Neural-network predictions

BN(0001) [P63/mmc] covered by HoAs(100) [Fm-3m] by ML-r2SCAN+rVV10 (remark: this method failed a lab check) → interface separation energy 0.4 J m-2
Ba3As2O8(0001) [R-3m] covered by SrO(100) [Fm-3m] by ML-r2SCAN+rVV10 (remark: this method failed a lab check) → interface separation energy 0.5 J m-2
Zr9S2(110) [I41/amd] covered by CuInSe2(101) [I-42d] by ML-r2SCAN+rVV10 (remark: this method failed a lab check) → interface separation energy 3.0 J m-2
Ni2Si(100) [Pnma] covered by Li(100) [Im-3m] by ML-r2SCAN+rVV10 (remark: this method failed a lab check) → interface separation energy 2.5 J m-2
I4/mmm SrO2(001) on Fd-3m LiGa(100) by ML-r2SCAN+rVV10 (remark: this method failed a lab check) → interface separation energy 3.5 J m-2
LiNbO2(0001) [P63/mmc] covered by NbRuSb(110) [F-43m] by ML-r2SCAN+rVV10 (remark: this method failed a lab check) → interface separation energy 1.0 J m-2
ZnAs(001) [Pbca] covered by SrZnO2(001) [Pnma] by ML-r2SCAN+rVV10 (remark: this method failed a lab check) → interface separation energy 1.0 J m-2
Ta(110) [Im-3m] covered by TiO(001) [C2/m] by ML-r2SCAN+rVV10 (remark: this method failed a lab check) → interface separation energy 3.1 J m-2